# A fitted model's guesses for known or invented materials (not first-principles results)

[ML-r2SCAN] Te in Fm-3m, dilute Si solute: solution energy E_sol (elemental solute reference) = 0.4 eV
[ML-r2SCAN] Ru in P6₃/mmc, No. 194, dilute solid solution of barium: solution energy E_sol (elemental solute reference) = 6.1 eV